Estimates, from a fitted model

Columns: ML-estimated band gap [eV]; ML-estimated Debye temperature Θ_D [kelvins]; ML-estimated Hill shear modulus [GPa]; ML-estimated thermal conductivity [W/mK]
Mg2.43Ca0.57N2, 3.16 690 79 6.7
lutetium(III) selenide, 2.41 216 28.7 3.08
AgMgPS<sub>3</sub>, 2.86 264 20.5 1.03
Cu<sub>0.55</sub>Zr<sub>0.24</sub>Nb<sub>0.16</sub>InS<sub>2</sub>, 1.01 265 28.4 0.83
Ca<sub>0.4</sub>Sr<sub>0.6</sub>TaNO<sub>2</sub>, 2.29 473 117 2.97
Sr<sub>3</sub>BiCl<sub>3</sub>O<sub>3</sub>, 3.49 232 20.8 1.16
Ba<sub>0.96</sub>Sr<sub>0.04</sub>HgSe<sub>2</sub>, 1.55 167 17.7 0.439
KCd<sub>4</sub>Yb<sub>5</sub>Se<sub>12</sub>, 1.81 184 19.3 1.30
La<sub>5</sub>Nb<sub>3</sub>O<sub>15</sub>, 4.08 393 55 2.15
Sc<sub>2</sub>SeO<sub>6</sub>, 4.52 571 71 6.2
Al4GeC4, 2.25 722 105 11.4
CsTi0.18W1.82O6 [Fd-3m], 3.21 297 43.5 1.60
K<sub>3</sub>Sm(PS<sub>4</sub>)<sub>2</sub>, 3.04 217 11.0 0.85
Ru<sub>0.94</sub>Fe<sub>0.06</sub>AsTe, 0.67 376 86 6.8
N1.94As0.06, 6.42 126 2.26 1.47
Ba<sub>3</sub>Nd<sub>2</sub>P<sub>4</sub>O<sub>16</sub>, 6.80 398 41.3 1.64
Na<sub>2</sub>SnMgSe<sub>4</sub>, 2.30 203 13.5 0.92
HgCd<sub>2</sub>S<sub>3</sub>, 1.71 193 17.2 2.03
Sr2Ni0.35Ba0.65TeO6, 3.53 377 48.8 1.45
monoclinic KLaPbSe<sub>4</sub> [P2<sub>1</sub>, monoclinic], 1.47 159 12.6 0.68
Mg<sub>3</sub>Ag<sub>2</sub>(SnS<sub>4</sub>)<sub>2</sub>, 2.23 263 21.2 1.06
Ag<sub>1.4</sub>K<sub>0.6</sub>CrO<sub>4</sub>, 1.91 247 14.9 0.89
Sb<sub>2.8</sub>As<sub>0.2</sub>S<sub>2</sub>, 1.05 206 18.1 0.84
Sm<sub>3</sub>Ta<sub>3</sub>WS<sub>14</sub>, 1.14 268 33.2 1.44
Nd<sub>3</sub>Mo(ClO<sub>2</sub>)<sub>3</sub>, 3.13 333 43.9 1.51
SmBaPO, 1.58 269 36.5 1.75
Al<sub>0.87</sub>In<sub>0.13</sub>P, 2.44 472 44.6 16.7
Sn0.9Cu0.1O2, 3.48 510 84 20.0
Ar<sub>0.7</sub>Al<sub>0.3</sub>, 5.11 182 5.8 8.7
tetragonal NH<sub>4</sub>HgBr<sub>3</sub> [P4/mmm, tetragonal], 3.07 140 6.3 0.69
Br<sub>3</sub>KO<sub>13</sub>V<sub>2</sub>, 2.40 270 15.7 1.27
Sn0.9Ir0.1O2, 3.28 522 95 30.7